Estimates for ideal, clean interfaces

compound; theory; W_sep [J/m^2]
Ag2BaSnS4(001) (I222) deposited on RbLaS2(0001) (R-3m); ML-predicted r²SCAN+rVV10; 0.24
NiSb(0001) (P6_3/mmc) deposited on SrTl(100) (Pm-3m); ML-predicted r²SCAN+rVV10; 2.26